Predictions of a model fitted to DFT for possibly hypothetical materials.

- KxNa1−xTaO3 (x = 0.5)/LaAlxSc1−xO3 (x = 0.25) heterojunction on LaGa0.5Y0.5O3(001): an ML model of a dielectric-dependent hybrid + SOC (remark: this method failed a lab check) hole barrier from K0.5Na0.5TaO3 into LaAl0.25Sc0.75O3 -0.04 eV
- SrSnO3/LaScxLu1−xO3 (x = 0.25) heterojunction on BiScO3(001): an ML model of a dielectric-dependent hybrid + SOC (remark: this method failed a lab check) hole barrier from SrSnO3 into LaSc0.25Lu0.75O3 -1.14 eV
- β-Al0.25In0.5Ga1.25O3/β-(InxGa1−x)2O3 (x = 0.125) heterojunction on β-Al1.25In0.25Ga0.5O3(−201): an ML model of a dielectric-dependent hybrid + SOC (remark: this method failed a lab check) hole barrier from β-Al0.25In0.5Ga1.25O3 into β-In0.25Ga1.75O3 0.24 eV
- β-AlxIn1−xGaO3 (x = 0.75)/β-(AlxIn1−x)2O3 (x = 0.75) heterojunction on β-Al0.25Ga1.75O3(010): an ML model of a dielectric-dependent hybrid + SOC (remark: this method failed a lab check) hole barrier from β-Al0.75In0.25GaO3 into β-Al1.5In0.5O3 0.26 eV
- Na0.5Ag0.5NbO3/SrZr0.5Hf0.5O3 on SrZr0.5Hf0.5O3(001): an ML model of a dielectric-dependent hybrid + SOC (remark: this method failed a lab check) hole barrier from Na0.5Ag0.5NbO3 into SrZr0.5Hf0.5O3 1.11 eV
- K0.5Na0.5Ta0.5Nb0.5O3/CaxPb1−xSnO3 (x = 0.5) heterojunction on KTa0.5Sb0.5O3(001): an ML model of a dielectric-dependent hybrid + SOC (remark: this method failed a lab check) hole barrier from K0.5Na0.5Ta0.5Nb0.5O3 into Ca0.5Pb0.5SnO3 -0.68 eV
- Sr0.5Pb0.5Zr0.75Ti0.25O3/PbHfO3 on PbSn0.5Ti0.5O3(001): an ML model of a dielectric-dependent hybrid + SOC (remark: this method failed a lab check) hole barrier from Sr0.5Pb0.5Zr0.75Ti0.25O3 into PbHfO3 0.07 eV
- β-Al0.75In0.5Ga0.75O3/β-(AlxGa1−x)2O3 (x = 0.375) heterojunction on β-Al0.25In0.25Ga1.5O3(010): an ML model of a dielectric-dependent hybrid + SOC (remark: this method failed a lab check) hole barrier from β-Al0.75In0.5Ga0.75O3 into β-Al0.75Ga1.25O3 0.00 eV